amorphous Ti65Si35 oxynitride with 40% N
functional: ML-DFT (r2SCAN)
remark: a learned potential made the glass
formation energy: -2.12 eV/atom

Sr5Pt2Zn5 (P222_1, orthorhombic)
functional: ML-DFT (r2SCAN)
bulk modulus: 38.9 GPa

(001) Na3CrO4 surface (P2_1, monoclinic), from the bulk band edges
functional: ML-hybrid DFT (HSE06)
ionization potential: 4.12 eV

P42/ncm AuBr(001) on P63mc ZnO(0001)A
functional: ML-r2SCAN+rVV10 with HSE06 band edges
valence offset (film less substrate): 1.12 eV